compound; space group; case; method; remark; result
ScNiGa2–Cd2SeTe (001) interface; -; -; ML-r²SCAN with HSE06 band edges; this method failed a lab check; barrier height Φ_Bn -0.15 eV
Cs6Zr2O7(10-2) slab; P21/c, No. 14; -; ML-r2SCAN; -; surface energy per unit area 0.27 J m⁻²
Ti2Be2Ga(010) slab; Cmmm, No. 65; -; ML-BEEF-vdW, on RPBE's structures; -; CO adsorption energy (BEEF-vdW) -2.88 eV
non-crystalline Si0.12Te0.05S0.83; -; -; ML-r²SCAN+D3; a learned potential made the glass; estimated E_g excluding tail states 2.21 eV
monoclinic InTaO4 (110)/cubic ZnS (110); -; -; ML-r²SCAN+rVV10 with HSE06 band edges; -; E_v(InTaO4) - E_v(ZnS) -1.91 eV
Ba2CaSb2; Ibam, No. 72; native Sb interstitial (Sb_i); ML-HSE06; further charges may be stable; (0/−1) thermodynamic transition level above the valence band edge 0.62 eV
cubic AgSbF6 (100) with a trigonal Sb2Te (0001) overlayer; -; -; ML-r²SCAN+rVV10 with HSE06 band edges; this method failed a lab check; barrier height Φ_Bn 0.74 eV
β-Al0.25In0.25Ga1.5O3/β-(Al0.625Ga0.375)2O3 heterojunction on β-Al0.75Ga1.25O3(−201); -; -; an ML model of a dielectric-dependent hybrid + spin-orbit coupling; this method failed a lab check; E_c(β-Al1.25Ga0.75O3) - E_c(β-Al0.25In0.25Ga1.5O3) 1.00 eV
Hg2GeO4; Fddd, No. 70; Be dopant on a Hg site (Be_Hg); ML-HSE06; further charges may be stable; (0/−1) thermodynamic transition level above the valence band edge 2.70 eV
Cs2WF7; C2/c, No. 15; -; ML-r²SCAN+U and HSE06; -; ε(0) 6.8
Th7TiBe12N18; P21; -; ML-r2SCAN; -; formation energy per atom -1.46 eV atom⁻¹
non-crystalline Sr0.62Te0.27Y0.11O1.325; -; -; ML-r²SCAN+rVV10; a learned potential made the glass; formation energy -2.63 eV atom⁻¹
non-crystalline Zn0.48In0.36Si0.08Ga0.08O1.3; -; -; ML-r²SCAN+rVV10; a learned potential made the glass; Young's modulus E 98 GPa
CsNa2CuO2(110) slab; I4mm, No. 107; from the bulk band edges; ML-HSE06; -; E_vac − E_VBM 2.44 eV
Ac2GaN3; P21; -; ML-r2SCAN; -; formation energy per atom -1.05 eV atom⁻¹
LiPrSiSe4; P21, No. 4; -; ML-r²SCAN and r²SCAN+rVV10; -; high-frequency dielectric constant ε_∞ 5.87
Ir3Sn on amorphous SiO2; -; -; ML-r2SCAN; a learned potential made the glass; work of adhesion W_ad for rigid separation 0.23 J m⁻²
EuNp3Bi2F4(100) slab; I-43m, No. 217; -; ML-r²SCAN+rVV10; -; work function 2.98 eV
CsScBr3; P-1; (011) surface, from the bulk band edges; ML-HSE06; -; E_vac − E_VBM 3.48 eV
CdSiWO6(0001) slab; P312, No. 149; -; ML-r2SCAN; -; E_vac − E_VBM 6.45 eV
TlCoUS3; Cmcm; (001) surface; ML-r2SCAN; -; surface energy per unit area 0.41 J m⁻²
Zr2CdSc; P63/mmc, No. 194; -; ML-r2SCAN; -; bulk resistivity at room temperature 67 micro-ohm cm
amorphous Sn4Se59Y37; -; -; ML-r²SCAN with HSE06's shift; "a learned potential made the glass; this method failed a lab check"; estimated E_Tauc 2.31 eV
melt-quenched amorphous Si–Mg–Al–O (24.8 at.% Si, 9.6 at.% Mg, 2.6 at.% Al and 63 at.% O); -; -; ML-r2SCAN; a learned potential made the glass; formation energy -2.92 eV atom⁻¹
NiPd2Mg(100) slab; Fm-3m, No. 225; -; ML-r2SCAN; -; work function 4.29 eV
non-crystalline Ta0.84Hf0.14Ba0.02O2.4; -; -; ML-r²SCAN with HSE06's shift; "a learned potential made the glass; this method failed a lab check"; estimated E_Tauc 4.70 eV
cesium tetrachlorogallate (CsGaCl4); C2/c, No. 15; -; ML-HSE06; -; high-frequency dielectric constant ε_∞ 2.50
Ba3VZn6Ge2PtRh2; P4/mmm; -; ML-r2SCAN; -; bulk modulus B_0 69 GPa
Ca2SrTeO6; R-3, No. 148; Li dopant on a Sr site (Li_Sr); ML-HSE06; further charges may be stable; (0/−1) thermodynamic transition level above the valence band edge 0.78 eV
non-crystalline silicon phosphorus oxynitride (P/(Si+P) = 0.38, N/(N+O) = 0.38); -; -; ML-r²SCAN with HSE06's shift; "a learned potential made the glass; this method failed a lab check"; estimated E_Tauc 5.50 eV
SmTaO4; P2/c; interstitial Ta, in the growth that favours it most; ML-r²SCAN with HSE06 band edges; further charges may be stable; formation energy ΔE_f with the Fermi level at the center of the bandgap 1.60 eV
BZO (BaZrO3); Amm2, No. 38; (011) surface plane; ML-r2SCAN; -; surface energy per unit area 1.30 J m⁻²